# Neural-network predictions for possibly hypothetical materials (not first-principles results)

## Mo2C(101)/SnS(100)
ML-r2SCAN+rVV10 with HSE06 band edges results
remark: this method failed a lab check
n-type barrier height: 0.26 eV

## PtTe2(0001)/Li2S(111)
ML-r2SCAN+rVV10 with HSE06 band edges results
remark: this method failed a lab check
n-type barrier height: 3.25 eV

## V5Si3(110)/SrTiO3(100)
ML-r2SCAN+rVV10 with HSE06 band edges results
remark: this method failed a lab check
n-type barrier height: 0.25 eV

## WB2(0001)/CsS(011)
ML-r2SCAN+rVV10 with HSE06 band edges results
remark: this method failed a lab check
n-type barrier height: 2.55 eV